Estimates, from a fitted model

Columns: ML-estimated elastic constant C12 [GPa]; ML-estimated shear modulus [GPa]
Ta2Ga2P2O13 | 73 54
Eu2O8Sc2Sn | 101 79
ordered Cs0.5K0.5Cl | 7.9 8.5
Fe2.925Ca0.0648Yb0.0162Mg0.069Al1.9Si3O12 | 111 94
Mo3Sb6.3Te0.7 | 75 63
SrSnSe2S | 27.2 19.8
TiPdMo2Se9 | 21.4 16.8
Fe0.95Au0.05 | 132 71